Estimated by a model fitted to DFT

| Crystal | Functional | Remark | Work of separation [J/m²] |
|---|---|---|---|
| Pm-3m Ti3AlC(100) on Fm-3m NdS(100) | ML-predicted r2SCAN+rVV10 | - | 2.32 |
| I4/mmm NbPd₃(101)/C2/c niobium pentoxide (100) junction | ML-predicted r2SCAN+rVV10 | this method failed a lab check: work of separation | 2.75 |
| P6₃/mcm Sc₅Ge₃(101̄0)/F4̄3m VFeSb(110) junction | ML-predicted r2SCAN+rVV10 | this method failed a lab check: work of separation | 3.04 |
| P6/mmm niobium diboride (0001)/Pm3̄n trivanadium silicide (110) junction | ML-predicted r2SCAN+rVV10 | - | 5.89 |
| P2₁3 PtAl(100)/P4̄m2 Si₃Ge(110) [diamond structure (100)] junction | ML-predicted r2SCAN+rVV10 | this method failed a lab check: work of separation | 2.19 |
| I4/mcm Ta₂Ni(101)/C2/c Cu₆Sn₅(100) junction | ML-predicted r2SCAN+rVV10 | - | 3.53 |
| P6₃/mmc CaIn₂P₂(101̄0)/Fm3̄m lead sulfide (110) junction | ML-predicted r2SCAN+rVV10 | - | 0.56 |
| P6₃/mmc samarium(0001)/Fm3̄m iridium(111) junction | ML-predicted r2SCAN+rVV10 | - | 4.43 |
| I41/amd WB(001) on Fm-3m ScSe(100) | ML-predicted r2SCAN+rVV10 | - | 2.13 |
| Fd3̄m LiGa(110)/R3̄m RbErO₂(101̄4) junction | ML-predicted r2SCAN+rVV10 | this method failed a lab check: work of separation | 0.8 |
| Rh(001) on Li2CO3(001) (zabuyelite structure) | ML-predicted r2SCAN+rVV10 | this method failed a lab check: a work of adhesion's change between two substrates | 0.69 |
| P-3m1 Ti2O(10-10) on P63/mmc V2AlC(0001) | ML-predicted r2SCAN+rVV10 | - | 5.32 |